Approximate values from a learned model (not first-principles results)

Q: What does ML-r2SCAN+U+rVV10 give for the tetragonal Co1 Ni1 O2(212) surface (P4/mmm, No. 123)?
A: The valence band maximum below the vacuum level is 4.75 eV.

Q: What does ML-r²SCAN give for the (100) surface of KBiMo2O8 (P-1)?
A: The valence band maximum below the vacuum level is 6.77 eV.

Q: What does ML-r²SCAN give for the monoclinic Ba3 N8 Si2 Ta2(102) surface (Pm, No. 6)?
A: The valence band maximum below the vacuum level is 3.07 eV.

Task: estimate the ML-r2SCAN+rVV10 result for the rhombohedral B1 In1 S2(0001) surface (R-3m, No. 166).
Answer: valence band maximum below the vacuum level 5.19 eV

Task: estimate the ML-r2SCAN+rVV10 result for the orthorhombic silver antimony selenide(001) surface (Pnma, No. 62).
Answer: valence band maximum below the vacuum level 5.42 eV

Task: estimate the ML-r2SCAN+rVV10 result for the (001) surface of Li2MgSnS4 (I-42m).
Answer: valence band maximum below the vacuum level 5.55 eV

Q: What does ML-r²SCAN give for the trigonal Ba2 Ca1 Ge3 O9(01-13) surface (P3m1, No. 156)?
A: The valence band maximum below the vacuum level is 5.80 eV.

Task: estimate the ML-r²SCAN result for the monoclinic Br6 Cs2 In1 Na1(010) surface (P21/c, No. 14).
Answer: valence band maximum below the vacuum level 6.85 eV

Task: estimate the ML-r²SCAN result for the monoclinic calcium pyroniobate(31-3) surface (C2/m, No. 12).
Answer: valence band maximum below the vacuum level 6.97 eV

Task: estimate the ML-r²SCAN result for the orthorhombic cesium metatitanate(110) surface (Cmcm, No. 63).
Answer: valence band maximum below the vacuum level 3.30 eV

Q: What does ML-r²SCAN give for the orthorhombic Ag2 Cs2 Se4 Sn1(010) surface (Ibam, No. 72)?
A: The valence band maximum below the vacuum level is 4.47 eV.

Task: estimate the ML-r²SCAN result for the tetragonal Cu1 F6 Rb2(112) surface (I4/mmm, No. 139).
Answer: valence band maximum below the vacuum level 8.04 eV

Q: What does ML-r2SCAN+rVV10 give for the monoclinic Be2 N4 Si1 Ti1(010) surface (Pc, No. 7)?
A: The valence band maximum below the vacuum level is 5.68 eV.

Task: estimate the ML-r²SCAN result for the monoclinic Ag1 Sc1 Se2(102) surface (P21/c, No. 14).
Answer: valence band maximum below the vacuum level 5.58 eV

Q: What does ML-r²SCAN give for the monoclinic Ir1 La2 Ru1 S6(11-2) surface (P21/c, No. 14)?
A: The valence band maximum below the vacuum level is 4.84 eV.

Task: estimate the ML-r2SCAN+rVV10 result for the monoclinic vanadyl arsenate(010) surface (Cc, No. 9).
Answer: valence band maximum below the vacuum level 8.34 eV

Q: What does ML-r²SCAN give for the triclinic Ba1 Li2 N2 Sr1(101) surface (P1, No. 1)?
A: The valence band maximum below the vacuum level is 1.90 eV.

Task: estimate the ML-r2SCAN+D4 result for the hexagonal chromous chloride(0001) surface (P63/mmc, No. 194).
Answer: valence band maximum below the vacuum level 5.55 eV

Task: estimate the ML-r²SCAN result for the orthorhombic Eu1 F5 Rb2(031) surface (Pnma, No. 62).
Answer: valence band maximum below the vacuum level 5.56 eV

Task: estimate the ML-r²SCAN result for the tetragonal Sr1 Te2(213) surface (I4/mcm, No. 140).
Answer: valence band maximum below the vacuum level 4.24 eV

Q: What does ML-r²SCAN give for the cubic Ba1 O7 Te2(100) surface (Pa-3, No. 205)?
A: The valence band maximum below the vacuum level is 6.64 eV.

Task: estimate the ML-r²SCAN result for the rhombohedral Ga3 N5 Sr3(0001) surface (R-3m, No. 166).
Answer: valence band maximum below the vacuum level 3.04 eV

Task: estimate the ML-r2SCAN+rVV10 result for the (001) surface of Li7Nb8O24 (P1).
Answer: valence band maximum below the vacuum level 6.89 eV

Q: What does ML-r2SCAN+rVV10 give for the orthorhombic As2 Po1 Sc2 Se5(100) surface (Pnma, No. 62)?
A: The valence band maximum below the vacuum level is 5.14 eV.